Q: What does ML-r2SCAN+rVV10 give for lead sesquioxide (10-2)/zinc orthostannate (101) [spinel (111)] (remark: this method failed a lab check)?
A: The work of interfacial separation is 1.41 J/m2.

Q: What does ML-r2SCAN+rVV10 give for ruthenium diselenide (100)/hexagonal molybdenum disulfide (0001) (remark: this method failed a lab check)?
A: The work of interfacial separation is 0.44 J/m2.

Q: What does ML-r2SCAN+rVV10 give for tin(110)/RbLaO2(10-14) (remark: this method failed a lab check)?
A: The work of interfacial separation is 0.65 J/m2.

Q: What does ML-r2SCAN+rVV10 give for pentavanadium trisilicide (110)/ruthenium(10-10), coincidence cell 3 (remark: this method failed a lab check)?
A: The work of interfacial separation is 5.83 J/m2.

Q: What does ML-r2SCAN+rVV10 give for YNi2(100)/tungsten diphosphide (010) (remark: this method failed a lab check)?
A: The work of interfacial separation is 3.23 J/m2.

Task: estimate the ML-r2SCAN+rVV10 result for Pnnm CuSe2(101) on I41/a AgTcO4(001) (remark: this method failed a lab check).
Answer: work of interfacial separation 0.42 J/m2

Q: What does ML-r2SCAN+rVV10 give for magnesium ditelluride (110)/tetraindium tritelluride (100) (remark: this method failed a lab check)?
A: The work of interfacial separation is 0.62 J/m2.

Task: estimate the ML-r2SCAN+rVV10 result for Pm-3m Ni3Ge(111) on R3c BiAlO3(11-20) (remark: this method failed a lab check).
Answer: work of interfacial separation 1.75 J/m2

Q: What does ML-r2SCAN+rVV10 give for iron(110)/gold(111) (remark: this method failed a lab check)?
A: The work of interfacial separation is 3.47 J/m2.

Task: estimate the ML-r2SCAN+rVV10 result for hexagonal yttrium disilicide (10-11)/RbLaO2(10-14) (remark: this method failed a lab check).
Answer: work of interfacial separation 0.84 J/m2

Q: What does ML-r2SCAN+rVV10 give for magnesium germanium arsenide (100)/Pd5B2(100) (remark: this method failed a lab check)?
A: The work of interfacial separation is 2.29 J/m2.

Task: estimate the ML-r2SCAN+rVV10 result for rhodium monotelluride (10-10)/cesium bromide (110), coincidence cell 2 (remark: this method failed a lab check).
Answer: work of interfacial separation 0.27 J/m2

Q: What does ML-r2SCAN+rVV10 give for zinc indium selenide (100)/indium sulfide (001) (remark: this method failed a lab check)?
A: The work of interfacial separation is 0.33 J/m2.

Task: estimate the ML-r2SCAN+rVV10 result for vanadium aluminum carbide (0001)/chromium(100), coincidence cell 2 (remark: this method failed a lab check).
Answer: work of interfacial separation 3.86 J/m2

Q: What does ML-r2SCAN+rVV10 give for Y2BiO2(001)/bismuth oxyiodide (001) (remark: this method failed a lab check)?
A: The work of interfacial separation is 1.01 J/m2.

Q: What does ML-r2SCAN+rVV10 give for erbium arsenide (100)/Co2FeGa(110), coincidence cell 2 (remark: this method failed a lab check)?
A: The work of interfacial separation is 2.05 J/m2.

Q: What does ML-r2SCAN+rVV10 give for YZn(110)/copper niobium selenide (100) (remark: this method failed a lab check)?
A: The work of interfacial separation is 1.59 J/m2.

Q: What does ML-r2SCAN+rVV10 give for R32 Ni3S2(10-11) on P63/m Ca5P3O12F(11-20) (remark: this method failed a lab check)?
A: The work of interfacial separation is 0.59 J/m2.

Task: estimate the ML-r2SCAN+rVV10 result for Ta5Ge3(101)/pentatitanium trisilicide (0001) (remark: this method failed a lab check).
Answer: work of interfacial separation 4.24 J/m2

Task: estimate the ML-r2SCAN+rVV10 result for Fm-3m Ag(111) on Amm2 KNbO3(010), fit 2 (remark: this method failed a lab check).
Answer: work of interfacial separation 0.60 J/m2

Q: What does ML-r2SCAN+rVV10 give for strontium hafnate (001)/magnesium sulfide (100), coincidence cell 2 (remark: this method failed a lab check)?
A: The work of interfacial separation is 1.16 J/m2.

Q: What does ML-r2SCAN+rVV10 give for Nb5B6(010)/strontium telluride (100) (remark: this method failed a lab check)?
A: The work of interfacial separation is 1.32 J/m2.

Task: estimate the ML-r2SCAN+rVV10 result for SnF3(100)/ruthenium(10-10) (remark: this method failed a lab check).
Answer: work of interfacial separation 1.12 J/m2

Task: estimate the ML-r2SCAN+rVV10 result for magnesium silicide (110)/potassium fluoride (100) (remark: this method failed a lab check).
Answer: work of interfacial separation 0.51 J/m2